Surrogate-model predictions for possibly hypothetical materials (not simulated directly).

## CoAl2O4 (100)/CaMoO4 (001) heterostructure, lattice match 3
ML-r2SCAN+rVV10 with HSE06 band edges results
valence-band offset (CoAl2O4 minus CaMoO4): 1.8 eV

## Ia-3 Lu2O3(110) on F-43m SiC(110)
ML-r2SCAN+rVV10 with HSE06 band edges results
valence-band offset (Lu2O3 minus SiC): -1.9 eV

## ScCl3 (0001)/Hf2N2S (0001) heterostructure
ML-r2SCAN+rVV10 with HSE06 band edges results
valence-band offset (ScCl3 minus Hf2N2S): -3.2 eV

## CaF2 (110)/Ge2As2Te5 (0001) heterostructure
ML-r2SCAN+rVV10 with HSE06 band edges results
valence-band offset (CaF2 minus Ge2As2Te5): -4.2 eV

## ZnSe2 (100)/SrN6 (011) heterostructure
ML-r2SCAN+rVV10 with HSE06 band edges results
valence-band offset (ZnSe2 minus SrN6): 2.1 eV

## Rb3AuO (110)/GdNbO4 (110) heterostructure
ML-r2SCAN+rVV10 with HSE06 band edges results
remark: 4f levels left out
valence-band offset (Rb3AuO minus GdNbO4): 1.8 eV

## ZnF2 (100)/SnO (001) heterostructure
ML-r2SCAN+rVV10 with HSE06 band edges results
valence-band offset (ZnF2 minus SnO): -5.0 eV

## KMgF3 (100)/RbLuSe2 (0001) heterostructure, lattice match 2
ML-r2SCAN+rVV10 with HSE06 band edges results
valence-band offset (KMgF3 minus RbLuSe2): -6.9 eV

## CaMg2N2 (0001)/Ga7Te10 (01-12) heterostructure
ML-r2SCAN+rVV10 with HSE06 band edges results
valence-band offset (CaMg2N2 minus Ga7Te10): -0.1 eV

## ScAl3N4 (010) [wurtzite (11-20)]/GaF3 (0001) heterostructure
ML-r2SCAN+rVV10 with HSE06 band edges results
valence-band offset (ScAl3N4 minus GaF3): 4.2 eV

## cubic C (100)/AgAuF4 (100) heterostructure
ML-r2SCAN+rVV10 with HSE06 band edges results
valence-band offset (C minus AgAuF4): 0.0 eV

## TcP3 (100)/Si (111) heterostructure, lattice match 2
ML-r2SCAN+rVV10 with HSE06 band edges results
valence-band offset (TcP3 minus Si): -0.2 eV